Estimates, from a fitted model

For each compound: ML-estimated thermal conductivity λ [W/(m K)]; ML-estimated Young modulus [GPa]; ML-estimated mean atomic volume [Å³ per atom]; ML-estimated coefficient of linear thermal expansion [10⁻⁶/K]
strontium indium arsenide (Sr3InAs3) (P2_1/c) | 1.21, 63, 29.2, 14
lithium yttrium erbium fluoride (LiY0.99Er0.01F4) (I4_1/a) | 5.6, 90, 11.98, 12
terbium silver fluoride (TbAg3F6) | 0.72, 37, 14.88, 20
magnesium cadmium tin arsenide (MgCdSn2As4) (I-4) | 3.65, 62, 27.4, 5.1
TiCoSb0.7Ge0.3 | 12.3, 200, 16.05, 9
lithium iron lutetium fluoride (Li2FeLuF8) | 2.76, 80, 11.69, 14
Ba3CuIrO6 | 1.60, 110, 15.70, 13
Cs2NaSbBr6 | 0.315, 21, 36.7, 35